# Machine-learning estimates (not calculations)

Cu₃Ga₅Sc₂ (P4̄m2, No. 115) by ML-r2SCAN => predicted band gap 0.00 eV
film of monoclinic TiS₃(001) on cubic Ge(100) by ML-r²SCAN+rVV10 (remark: this method failed a lab check) => separation work 0.73 J/m^2
GaN (P6₃mc, No. 186), iron incorporated on the gallium sublattice (Fe_{Ga}) by ML-r2SCAN (remark: further charges may be stable) => (−/0) thermodynamic transition level above the valence band edge 3.01 eV
As₂HfRh₇ (I4/mmm, No. 139), (110)-oriented surface by an ML model of the study of adsorption in HSE06+D4 (starting from r²SCAN's structures) => E_ads(H) from HSE06+D4 -0.94 eV
Si0.96875Sn0.03125/AlP on Si0.1875Ge0.8125(001) by ML-HSE06+SOC (remark: this method failed a lab check) => barrier height for holes going from Si₀.₉₆₈₇₅Sn₀.₀₃₁₂₅ to AlP 0.77 eV
Pt₅SiZn (P4/mmm, No. 123), (113)-oriented surface by ML-r2SCAN => work function φ 5.20 eV
amorphous SiO2/HfO2 with an oxide layer of In by ML-r2SCAN (remark: a learned potential made the glass; this method failed a lab check; the HfO2 is largely crystalline) => threshold voltage shift ΔVth -0.168 V
paracelsian-type Ga₂O₈Si₂Sr, gallium on the strontium site (Ga_{Sr}) by ML-r²SCAN with HSE06 band edges (remark: further charges may be stable) => (−/0) thermodynamic transition level above the valence band edge 3.50 eV
S₃Tm₂ (P2₁/m, No. 11), zinc incorporated on the thulium sublattice (Zn_{Tm}) by an ML model of the study of a defect (r²SCAN, against HSE06's band edges, with one trapped carrier's self-interaction removed) (remark: further charges may be stable) => defect formation enthalpy at mid-gap EF under the growth conditions most favourable to the defect 1.02 eV
AgMgAsS3 (Cc) by ML-r2SCAN => clamped-ion dielectric permittivity ε(∞) 6.48
BiBrSr₂ (R3̄m, No. 166) by ML-r²SCAN+rVV10 => electron effective mass 0.32 m_e
TiNbCu (P21/m), (101) surface by ML-BEEF-vdW, on RPBE's structures => adsorption energy ΔE_ads of HCOO calculated with the BEEF-vdW functional -3.19 eV